Estimated by a model fitted to DFT

ML-predicted HSE06 gives the nearest-neighbour configuration of the Lu_Si substitutional defect and Cd substituting for Si in silicon (remark: shallow levels aren't counted) a 0/-1 transition level relative to the CBM (downward) of 0.47 eV.
ML-predicted HSE06 gives Ag occupying one Hf site with I on the O sublattice as its nearest neighbour in monoclinic HfO2 (remark: shallow levels aren't counted) a ε(-2/-4) measured down from the conduction band edge of 0.04 eV.
ML-predicted HSE06 gives a complex of a Na_Ti substitution and a Fe atom at an interstitial site in anatase TiO2 (remark: shallow levels aren't counted) an energy of the +2/0 transition above the valence band top of 1.17 eV.
ML-estimated HSE06 gives a missing Al atom beside a B atom occupying an Al site in α-Al2O3 (remark: shallow levels aren't counted) a transition level above valence band (+3/+2) of 0.17 eV.
surrogate HSE06 gives the Ag_C-Si_C pair in diamond a binding energy in the neutral charge state of 1.19 eV.
estimated HSE06 predicts that Hf occupying one Ga site and one As atom in place of a host O atom side by side in beta-Ga2O3 (C2/m) (remark: shallow levels aren't counted) has a E(+2/+1) − E_VBM of 2.09 eV.
estimated HSE06 gives the interstitial Ge atom in the 0 charge state in CaF2 (Fm-3m) (fluorite-type) a rate-limiting migration barrier of 0.74 eV.
surrogate r2SCAN predicts that the +2 state of Cr(i) in SnO2 (rutile) has a migration barrier of 1.07 eV.
ML-predicted HSE06 predicts that a nearest-neighbor pair of Sb in place of one Ga atom and a Ge_Ga substitution in hexagonal GaN (remark: shallow levels aren't counted) has a +3/+2 level, VBM-referenced of 2.92 eV.
ML-predicted r2SCAN gives Cd(In) diffusing via V(In), q = -4 in In2O3 (bixbyite) a kinetic barrier to long-range diffusion of 2.11 eV.
ML-estimated r2SCAN gives Sb_B + V_B complex [-1] in BAs (zinc-blende) a migration barrier of 3.84 eV.
ML-estimated HSE06 gives the +2 state of As on interstitial sites in SiC (P63mc) (4H) a migration barrier of 2.18 eV.
estimated HSE06 predicts that La on Zr's site next to interstitial vanadium (V, which isn't a vacancy) in monoclinic ZrO2 (P21/c) has a binding energy E_b (positive means attraction) for La(Zr)^- + vanadium(i)^2+ -> (La(Zr)–vanadium(i))^+ of 0.67 eV.
ML-HSE06 gives Ca occupying one Cu site and the Sn-on-Cu substitution on neighbouring sites in cuprite Cu2O an equilibrium binding energy at the valence band's top of -0.27 eV.
ML-HSE06 predicts that a single S atom replacing O adjacent to W occupying one Sn site in alpha-SnO (P4/nmm) (remark: shallow levels aren't counted) has a E_C − ε(+2/0) of 0.15 eV.
surrogate HSE06 gives the La_Si-O_i pair in β-Si3N4 a binding energy, neutral complex from neutral partners of 1.34 eV.